Machine-learned estimates follow: all values approximate what the named method would give, and none is a calculation or measurement. Some random noise has been added.

Result for one Mn atom in an interstitial position at the interface of SiGe (100) with an overlayer of Rh (fcc) (remark: an idealized interface), ML-r2SCAN level, segregation energy (best interface site versus semiconductor bulk, negative values favour pile-up): -1.9 eV.
The dopant segregation energy (best interface site relative to the semiconductor interior, negative if the interface is preferred) for an interface between Tl and SiGe (110) containing one Na atom in an interstitial position (remark: an idealized interface), according to ML-r2SCAN, is -1.79 eV.
For the binding energy of the complex (neutral pair from neutral constituents, energy cost of separating the pair) for an O monovacancy neighboring the Fe interstitial (V<sub>O</sub>–Fe<sub>i</sub>) in monoclinic HfZrO<sub>4</sub> (Pc, No. 7, chemically ordered alloy), the ML-HSE06 value is 1.5 eV.
With ML-HSE06, the total binding energy (energy released on assembling the neutral cluster from isolated neutral defects) for the vacancy-centred MgSe3V cluster in diamond cubic silicon is 9.9 eV.
According to ML-r2SCAN, the best-site segregation energy for an extra Ru atom between lattice sites at the Pd$_2$Ge (Fe2P type)/Si (111) interface (remark: an idealized interface) equals -1.8 eV.
